Machine-learning estimates for real and hypothetical materials:

## K₂Ga₂SeS₃ [C2], As at the S position
ML-HSE06 results
remark: further charges may be stable
transition level above valence band (0/-1): 1.57 eV

## Hf4Bi2CF [P-3m1]
ML-r²SCAN, quasi-harmonic to first order results
mean linear thermal expansion at 300 K by r2SCAN: 10.7 10⁻⁶/K

## AlAs₁₋ₓSbₓ (x = 0.25)–InₓGa₁₋ₓAs (x = 0.5) heterointerface, pseudomorphic on GaAs(110)
ML-HSE06 + SOC results
remark: this method failed a lab check
electron barrier from the first layer into the second: -0.23 eV

## LaCuTeO [P2₁/c], (111̄) surface
ML-r2SCAN results
ionization energy: 3.94 eV

## Si(001) with a ZrNi₃ overlayer, with Al segregated at the interface
ML-r²SCAN with HSE06 band edges results
remark: this method failed a lab check
electron barrier: 0.45 eV

## KBeH₃ [P2₁/c]
ML-r2SCAN results
electronic permittivity by r2SCAN: 2.64

## NaHf3Re2Ge4N4 [P4mm], (111) surface
ML-r2SCAN results
work function: 3.88 eV

## MgZn2SnSb2Te2 [P-6m2], N on Te's site
ML-HSE06 results
remark: further charges may be stable
transition level above valence band (0/-1): 0.02 eV

## HfRuSi [P6̄2m]
ML-r2SCAN results
bulk modulus: 216 GPa

## Ga(010) deposited on AlF₃(112̄0)
ML-r²SCAN+rVV10 results
remark: this method failed a lab check
work of separation: 0.25 J/m²

## InGaAs₂(001) with a MoB overlayer
ML-r²SCAN with HSE06 band edges results
remark: this method failed a lab check
electron barrier: -0.03 eV

## Pb(100)/1L-Sb₂Te₃ junction
ML-r²SCAN+rVV10 with HSE06 band edges results
remark: this method failed a lab check
electron barrier: -0.22 eV